Predictions of a model fitted to DFT for possibly hypothetical materials (not simulated directly):

| formula | symmetry | method | Im ε_inter at ħω = 1 eV |
|---|---|---|---|
| CaAg4In12 | Im-3 | ML-r2SCAN meta-GGA | 74 |